# Predictions of a model fitted to DFT for possibly hypothetical materials (not simulated directly)

Crystal  Symmetry  System  Functional  Remark  Result
Ba2AsO4Cl  Pbcm, no. 57  (110) facet  ML-DFT-r2SCAN  -  surface energy 0.53 J/m2
Hf2Se3O  P-3m1, no. 164  -  ML-DFT-HSE06  -  electronic permittivity 7.61
Mo  -  dilute solid solution of gallium  ML-DFT-r2SCAN  -  heat of solution from its element -0.22 eV
CuFe2SnC2O4F12  C2/c, no. 15  (100) facet  ML-r2SCAN+U+rVV10  -  ionization energy 8.83 eV
β-(In0.25Ga0.75)2O3/β-Al0.75In0.25GaO3, strained to β-Ga2O3 (001)  -  -  an ML model of a dielectric-dependent hybrid+SOC  this method failed a lab check  electron barrier from the first layer into the second 0.78 eV
Li5Nb6O18  Imm2, no. 44  -  ML-DFT-r2SCAN  -  shear modulus 62 GPa
RhSi(110) on top of KTbS2(10-14)  -  -  ML-r2SCAN+rVV10 with HSE06 band edges  this method failed a lab check; 4f levels left out  electron barrier 1.13 eV
Fm-3m NaBr(100) on P21/c MoO2(100)  -  -  ML-r2SCAN+rVV10  this method failed a lab check  work of separation 0.53 J/m²
Hf3Ce  Pm-3n  -  ML-PBEsol+SOC  -  phonon-limited resistivity at 300 K 80 μΩ cm
glassy Hf0.7Ca0.3O1.7  -  -  ML-r2SCAN+rVV10  a learned potential made the glass  formation energy -3.65 eV/atom
1L-GaSe/MoSi2(110) interface  -  -  ML-r2SCAN+rVV10 with HSE06 band edges  this method failed a lab check  electron barrier 0.62 eV
Ca5LaTaSeO12  R-3m, no. 166  -  ML-r2SCANh  without LO-TO splitting  top optical phonon 787 cm-1
Ir(111) on WO2(100) (tugarinovite structure)  -  -  ML-r2SCAN+rVV10  this method failed a lab check  work of separation 2.21 J/m²
NaIn2AsO6  R3, no. 146  -  ML-r2SCAN+rVV10  -  mean electron mass 0.29 m_e
CaFe2O4  P21/c  (100) surface, from the bulk band edges  ML-DFT-r2SCAN  -  ionization energy 5.68 eV
LaPb3(100) on top of AlInN2(010) [wurtzite (10-10)]  -  -  ML-r2SCAN+rVV10 with HSE06 band edges  this method failed a lab check  electron barrier 0.69 eV